Predictions of a model fitted to DFT for materials that may not exist:

ML-r²SCAN with HSE06 band edges gives β-Ga₂O₃(001) contacted by Hf₅Ga₃ (remark: this method failed a lab check) an electron barrier of -0.07 eV.

ML-r²SCAN with HSE06 band edges predicts that Ga₂AsSb(110) contacted by nickel antimonide (remark: this method failed a lab check) has an electron barrier of 0.18 eV.

ML-r²SCAN with HSE06 band edges predicts that O-terminated diamond(110) contacted by AuCu (remark: this method failed a lab check) has an electron barrier of 3.11 eV.

ML-r²SCAN with HSE06 band edges gives AlGaSb₂(110) contacted by tungsten mononitride (remark: this method failed a lab check) an electron barrier of 0.34 eV.